# Approximate values from a learned model for real and hypothetical materials (not simulated directly)

Calculations on monoclinic Cs₂BaCeS₄ (No. 10) with ML-r2SCAN+rVV10 (remark: without LO-TO splitting) yield a highest optical phonon frequency at Γ of 277 cm^-1.
With ML-r2SCAN, we obtain for orthorhombic Er₂TiO₅ (No. 62) (remark: without LO-TO splitting) a highest optical phonon frequency at Γ of 852 cm^-1.
Calculations on triclinic TaV₂S₆ (No. 2) with ML-r2SCAN+rVV10 (remark: without LO-TO splitting) yield a highest optical phonon frequency at Γ of 424 cm^-1.
Calculations on monoclinic SrC₂O₅ (No. 8) with ML-HSE06 (remark: without LO-TO splitting) yield a highest optical phonon frequency at Γ of 1698 cm^-1.
Calculations on cubic FeIn₂VF₆ (No. 225) with ML-r2SCAN+U (remark: without LO-TO splitting) yield a highest optical phonon frequency at Γ of 459 cm^-1.
With ML-r2SCAN+U, we obtain for monoclinic Ta₇Al₇Zn₅Ga₂Sn₇O₅₀ (No. 14) (remark: without LO-TO splitting) a highest optical phonon frequency at Γ of 884 cm^-1.
With ML-r2SCAN, we obtain for monoclinic Cu₃GeO₂(PO₄)₂ (No. 11) (remark: without LO-TO splitting) a highest optical phonon frequency at Γ of 1154 cm^-1.
With ML-r2SCAN, we obtain for cubic Zn₄Cd₃Si₃O₁₂S (No. 218) (remark: without LO-TO splitting) a highest optical phonon frequency at Γ of 939 cm^-1.
Calculations on monoclinic Gd₂O₂(SO₄) (No. 15) with ML-r2SCAN (remark: without LO-TO splitting) yield a highest optical phonon frequency at Γ of 1185 cm^-1.
Calculations on tetragonal BiMg₂CrO₆ (No. 121) with ML-r2SCAN+U (remark: without LO-TO splitting) yield a highest optical phonon frequency at Γ of 794 cm^-1.
With ML-r2SCAN+U, we obtain for Mg2V3O8 (Cm) (remark: without LO-TO splitting) a highest optical phonon frequency at Γ of 770 cm^-1.
Calculations on trigonal Sc₈TeSe₃S₁₆ (No. 163) with ML-r2SCAN (remark: without LO-TO splitting) yield a highest optical phonon frequency at Γ of 379 cm^-1.
With ML-r2SCAN+rVV10, we obtain for orthorhombic MgAt₂·H₂O (No. 62) (remark: without LO-TO splitting) a highest optical phonon frequency at Γ of 3291 cm^-1.
Calculations on LaPO4 (P4/nbm) with ML-r2SCAN (remark: without LO-TO splitting) yield a highest optical phonon frequency at Γ of 1062 cm^-1.
Calculations on orthorhombic Li₂AgCuS₂ (No. 72) with ML-r2SCANh (remark: without LO-TO splitting) yield a highest optical phonon frequency at Γ of 420 cm^-1.
With ML-r2SCAN, we obtain for orthorhombic Zn₂HfO₄ (No. 74) (remark: without LO-TO splitting) a highest optical phonon frequency at Γ of 691 cm^-1.